Machine-learning estimates, not calculations

Compound  Space group  System  Functional  Migration barrier [eV]
GeO2  P42/mnm, No. 136  Br_i diffusion, rutile, +3 charge state  ML-r²SCAN  1.22